Approximate values: calculated results with some random noise added.

Within approximate DFT (r2SCAN), the energy to move the dopant from the germanium interior to the GaAs interior for Li_i at the GaAs/Ge(001) heterointerface (1.55×10¹⁴ atoms/cm²) comes to about 0.14 eV.
The table lists the approximate DFT (r2SCAN) energy to move the impurity from the Si0.75Ge0.25 interior to the silicon interior for interstitial O at the Si/Si0.75Ge0.25(001) interface (1.66×10¹⁴ atoms/cm²) (remark: the alloy is an ordered stand-in; a nearly equal site gives another shift) as 0.0 eV.
System: Al in place of Ge or Si at the interface of Si0.5Ge0.5 on Si(001) (1.69×10¹⁴ per cm²) (remark: the alloy is an ordered stand-in); functional: approximate hybrid DFT (HSE06); energy to move the dopant from the silicon interior to the Si0.5Ge0.5 interior: -0.41 eV.
The approximate hybrid DFT (HSE06) energy to move the dopant from the silicon interior to the Si0.75Ge0.25 interior for C incorporated on Ge or Si sites at the boundary between the Si0.75Ge0.25 layer and the underlying Si(110) (1.19×10¹⁴ atoms/cm²) (remark: the alloy is an ordered stand-in) is -0.1 eV.
When F as an interstitial at the interface of In0.5Ga0.5As on InP(001) (1.43×10¹⁴ per cm²) is treated with approximate hybrid DFT (HSE06), the site-energy difference ΔE (In0.5Ga0.5As interior − InP interior) is -0.02 eV.
With exchange and correlation described by approximate hybrid DFT (HSE06), the impurity energy in bulk germanium relative to bulk silicon for nitrogen occupying Ge or Si lattice sites at the interface of germanium on (001)-oriented silicon (1.69×10¹⁴ atoms/cm²) (remark: another sort of site lies lower) is 0.4 eV.
With exchange and correlation described by approximate DFT (r2SCAN), the energy to move the dopant from the silicon interior to the GaP interior for Cu_i at the GaP/Si(001) heterointerface (1.69×10¹⁴ atoms/cm²) is about 0.79 eV.
At the approximate hybrid DFT (HSE06) level, the impurity energy in bulk germanium relative to bulk silicon for nitrogen occupying Ge or Si lattice sites at the interface of germanium on (110)-oriented silicon (1.59×10¹⁴ atoms/cm²) (remark: another sort of site lies lower) is 0.30 eV.
Turning to Ga- or In-site Si at the In0.5Ga0.5P-on-GaAs(001) interface (1.56×10¹⁴ atoms/cm²), the approximate DFT (r2SCAN) site-energy difference ΔE (In0.5Ga0.5P interior − GaAs interior) amounts to -0.22 eV.
The short answer is that the approximate DFT (r2SCAN) site-energy difference ΔE (Al0.5Ga0.5As interior − GaAs interior) for the Al0.5Ga0.5As/GaAs(001) heterostructure with an interfacial As atom replaced by P (1.56×10¹⁴ atoms/cm²) is -0.1 eV.
Modelling Al- or Ga-site In at the Al0.25Ga0.75As-on-GaAs(001) interface (1.56×10¹⁴ atoms/cm²) with approximate hybrid DFT (HSE06), one finds that the site-energy difference ΔE (Al0.25Ga0.75As interior − GaAs interior) is -0.02 eV.
Approximate DFT (r2SCAN) site-energy difference ΔE (In0.5Al0.5P interior − In0.5Ga0.5P interior) for Cd in place of Al, Ga or In at the interface of In0.5Al0.5P on In0.5Ga0.5P(001) (1.55×10¹⁴ per cm²): 0.13 eV.
Note that the approximate hybrid DFT (HSE06) energy to move the dopant from the silicon interior to the Si0.5Ge0.5 interior for Li_i at the Si0.5Ge0.5/Si(110) heterointerface (1.19×10¹⁴ atoms/cm²) (remark: the alloy is an ordered stand-in) is -0.15 eV.
Modelling gallium occupying Ge or Si lattice sites at the interface of germanium on (111)-oriented silicon (1.95×10¹⁴ atoms/cm²) with approximate hybrid DFT (HSE06), one finds that the impurity energy in bulk germanium relative to bulk silicon is -0.56 eV.
